Machine-learning estimates, not calculations

With surrogate r²SCAN+rVV10, we obtain for hexagonal NbSi2 (10-11) on top of tetragonal SrWO4 (112) (remark: this method failed a lab check: work of separation) a work of separation of 0.99 J/m².

With surrogate r²SCAN+rVV10, we obtain for fcc Cu (100) on top of cubic LaPt2 (111) a work of separation of 2.83 J/m².